# Predictions of a model fitted to DFT for possibly hypothetical materials

When CrGe2O4 (space group P4122) is calculated with ML-r2SCAN+U, the distance to the next conduction band of its spin is 0.02 eV.

When SnVF$_{6}$ (space group Fm-3m, #225) is calculated with ML-r2SCAN+U, the distance to the next conduction band of its spin is 1.72 eV.

When K$_{2}$Fe$_{2}$Po$_{4}$Pt$_{2}$Cl$_{23}$ (space group C2/m, #12) is calculated with ML-r2SCAN+U+rVV10, the distance to the next conduction band of its spin is 0.08 eV.

We ran ML-r2SCAN+U on MnCr(PO4)2 (space group P1) and found that its distance to the next conduction band of its spin is 0.43 eV.

When C$_{14}$H$_{20}$N$_{2}$NiO$_{8}$S$_{2}$ (space group P-1, #2) is calculated with ML-r2SCAN+rVV10, the distance to the next conduction band of its spin is 0.17 eV.

We ran ML-r2SCAN+rVV10 on C$_{10}$H$_{12}$Br$_{2}$NiCl$_{4}$Te$_{2}$ (space group P-1, #2) and found that its distance to the next conduction band of its spin is 0.09 eV.

When RbMoCl$_{3}$ (space group P6$_{3}$/mmc, #194) is calculated with ML-r2SCAN+U+rVV10, the distance to the next conduction band of its spin is 0.00 eV.

We ran ML-r2SCAN+U on FeHf$_{2}$NbO$_{8}$ (space group Cmmm, #65) and found that its distance to the next conduction band of its spin is 0.05 eV.

We ran ML-r²SCAN on K2Cu2O3 (space group I41/amd) and found that its distance to the next conduction band of its spin is 0.01 eV.

When LiVCl$_{4}$ (space group P-1, #2) is calculated with ML-r2SCAN+U+rVV10, the distance to the next conduction band of its spin is 0.36 eV.

When K$_{3}$NaTi$_{2}$Mn$_{2}$S$_{8}$ (space group P2$_{1}$, #4) is calculated with ML-r2SCAN+rVV10, the distance to the next conduction band of its spin is 0.00 eV.

We ran ML-r²SCAN on SrLuCuSe2S (space group Cmcm) and found that its distance to the next conduction band of its spin is 0.32 eV.